Surrogate-model predictions

Q: What does ML-estimated hybrid DFT (HSE06) give for a defect pair of an O interstitial and an Al substitutional on Hf (O_i–Al_Hf) in o-hafnium(IV) oxide (space group Pca21)?
A: The binding energy of the complex for neutral defects (energy cost of separating the pair) is 1.07 eV.

Q: What does ML-predicted hybrid DFT (HSE06) give for Nb migration by the vacancy mechanism in SiC (space group F-43m) (3C, on Si's site, paired with a vacancy of Si, charge -2)?
A: The migration barrier is 3.94 eV.